Approximate values from a learned model for possibly hypothetical materials:

Q: What does ML-r²SCAN give for YCd on top of a-Al₂O₃ (remark: a learned potential made the glass; this method failed a lab check)?
A: The effective work function (EWF) is 3.45 eV.

Q: What does ML-HSE give for Mn2In2O7 in Fd-3m?
A: The high-frequency dielectric constant is 6.32.

Q: What does ML-HSE give for monoclinic K₃PuVFe₂Br₁₄ in C2/m?
A: The estimated bandgap energy is 1.48 eV.

Q: What does ML-r²SCAN+rVV10 give for orthorhombic P₂SbAl₃ in Pmc2₁?
A: The shear modulus is 41.3 GPa.

Task: estimate the ML-r²SCAN+rVV10 result for amorphous Zn66Si34 oxynitride with 10% N (remark: a learned potential made the glass).
Answer: ΔE_f -2.01 eV atom⁻¹

Q: What does ML-r²SCAN+rVV10 with HSE06 band edges give for F-43m AlAs(100) on P213 RuGe(100)?
A: The valence band offset (AlAs relative to RuGe) is -0.50 eV.

Q: What does ML-r²SCAN give for ZrOs deposited on 4H-SiC(0001)?
A: The γ_int is 2.03 J/m^2.

Q: What does ML-r²SCAN give for CaGdLuO4 in Pnma?
A: The estimated bandgap energy is 3.83 eV.

Task: estimate the ML-r²SCAN+rVV10 result for Fm-3m Ag(110) on P21/c Ca3WO6(001) (remark: this method failed a lab check).
Answer: work of separation 0.96 J/m^2

Task: estimate the ML-r²SCAN result for cubic Ba₃Mn₄Sb₄Pt₂₁ in Fm3̄m.
Answer: electron-phonon resistivity at 300 K 55 μΩ·cm

Q: What does ML-r²SCAN give for orthorhombic Ti₄PdNi₃ in Pmma?
A: The ω_p is 3.37 eV.

Q: What does ML-r²SCAN+rVV10 give for tetragonal K₂PtCl₄(201)/cubic InP(110) (remark: this method failed a lab check)?
A: The work of separation is 0.27 J/m^2.

Q: What does ML-r²SCAN give for Mn2MoCo in P4/mmm?
A: The shear modulus is 96 GPa.

Q: What does ML-r²SCAN+rVV10 give for tetragonal Sc₅Sb₄Te in I4/m?
A: The estimated bandgap energy is 0.00 eV.

Q: What does ML-r²SCAN give for CoSn₂ deposited on 4H-SiC(0001̄)?
A: The γ_int is 1.33 J/m^2.

Q: What does ML-r²SCAN+rVV10 give for C6H10Cl2N2 in P-1?
A: The m_e* is 3.7 m₀.

Q: What does ML-r²SCAN give for monoclinic LiErU₂O₈ in P2/c?
A: The static ε_r is 18.7.

Q: What does ML-r²SCAN give for the orthorhombic LaPt₂Ga (012) surface in Pnma?
A: The work function Φ is 3.43 eV.

Q: What does ML-r²SCAN give for orthorhombic Y₃Co₄Si₄ in Immm?
A: The shear modulus is 75 GPa.

Task: estimate the ML-r²SCAN+rVV10 with HSE06 band edges result for the graphite/1L SnS contact (remark: this method failed a lab check).
Answer: φ_Bn 1.65 eV

Q: What does ML-r²SCAN+rVV10 give for the triclinic ZnSiAsP (010) surface in P1?
A: The γ_surf is 0.99 J/m^2.

Q: What does ML-r²SCAN+D4 give for the trigonal SeO (101̄0) surface in P3₁21?
A: The IP is 6.08 eV.

Q: What does ML-r²SCAN give for tetragonal MnNi₂Rh₅ in I4/mmm?
A: The heat of formation is -0.07 eV atom⁻¹.

Q: What does ML-r²SCAN+rVV10 give for triclinic Ba₄AsTe₂Br in P1̄?
A: The estimated bandgap energy is 1.45 eV.